Calculated results with some random noise added

Task: estimate the approximate HSE result for Sb migration by the interstitial mechanism in LaAlO3 in R-3c (rhombohedral, charge +3).
Answer: energy barrier for three-dimensional migration 0.88 eV